Within ML-r²SCAN, amorphous cobalt-boron-phosphorus (59 at.% Co, 19 at.% B and 22 at.% P) (remark: a learned potential made the glass) is found to have a density of 7.3 g/cc.

the interface between a-Ti0.9Dy0.1O1.95 and 4H-SiC was studied in ML-r²SCAN with hybrid band edges (remark: a learned potential made the glass; this method failed a lab check; 4f levels left out), where its conduction band step from 4H-SiC to Ti0.9Dy0.1O1.95 equals -0.4 eV.

a RuAl(110) coating on Ti-terminated Ti2SC(0001) was studied in ML-r²SCAN+rVV10 (remark: this method failed a lab check), where its interface separation energy equals 4.8 J/m^2.

amorphous Nb19Sb4Ge77 was studied in ML-r²SCAN+rVV10 (remark: a learned potential made the glass), where its per-atom formation energy equals 0.1 eV per atom.

F-43m ZnS(100) on C2/m As2Te3(001) was studied in ML-r²SCAN+rVV10 with HSE06 band edges, where its valence band step from As2Te3 to ZnS equals -0.7 eV.

Within ML-r²SCAN, LaB3O6 [R3, no. 146] (temperature: 300) is found to have a r2SCAN-BTE orientationally averaged lattice thermal conductivity at room temperature in the isotopically pure limit of 13 W/(m K).

Within ML-r²SCAN+rVV10, the (01-12) surface of Sr3UO6 [R-3] is found to have an ionization potential (IP) of 4.1 eV.

Hf2VAuN [P4/mmm, no. 123] was studied in an ML model of the bands' velocities (r²SCAN, with PBEsol's spin-orbit correction), where its unscreened plasma frequency ωp from the r²SCAN functional equals 2.8 eV.

Within ML-r²SCAN, quasi-harmonic to first order, CaGe2Br6 [Pa-3, no. 205] is found to have a r²SCAN orientation-averaged coefficient of linear thermal expansion at room temperature of 28 ppm/°C.

Within ML-HSE06 on a learned potential's paths, V_O migration in Gd2O3 [P-421c, no. 114] (ion charge: -2, path: the easiest) is found to have an activation barrier for hopping of 0.5 eV.

V_Sr migration in SrRh2Bi2 [I4/mmm, no. 139] (path: the easiest) was studied in ML-r²SCAN on a learned potential's paths, where its activation barrier for hopping equals 2.0 eV.

Within ML-HSE06 + SOC, the ZnCdSe (31.25% Zn)–InAs heterointerface, (001) orientation, at the in-plane lattice constant of InP (remark: this method failed a lab check) is found to have a valence band step from InAs to Zn0.3125Cd0.6875Se of -0.9 eV.

Within ML-r²SCAN with HSE06 band edges, LaPt5 on β-Ga2O3(001) (remark: this method failed a lab check) is found to have an n-type Schottky barrier height of 0.6 eV.

Y4O4S3 [Amm2, no. 38] was studied in ML-r²SCAN, where its total (electronic + ionic) dielectric constant equals 16.

the KYS2(10-11) [R-3m]/BaAl2Te4(100) [P4/nbm] interface was studied in ML-r²SCAN+rVV10 (remark: this method failed a lab check), where its work of separation per unit area equals 0.3 J/m^2.

Within ML-r²SCAN, Hg(AsF6)Br [C2, no. 5] is found to have an effective mass (holes) of 6 m_0.